Machine-learning estimates for real and hypothetical materials (not simulated directly):

Task: estimate the ML-r²SCAN result for a (102) slab of monoclinic PbBiF7 (lead bismuth fluoride) (P2_1, #4) (from the bulk band edges).
Answer: ionisation energy 8.99 eV

Task: estimate the ML-r²SCAN result for a (01-15) slab of rhombohedral KMg4P3 (potassium magnesium phosphide) (R-3m, #166) (from the bulk band edges).
Answer: ionisation energy 3.86 eV

Q: What does ML-r²SCAN give for the (010) surface of NaPtAlO4 (Imma) (from the bulk band edges)?
A: The ionisation energy is 5.11 eV.

Task: estimate the ML-HSE result for the orthorhombic SrGeO2(001) surface (Pmmn, #59) (from the bulk band edges).
Answer: ionisation energy 5.73 eV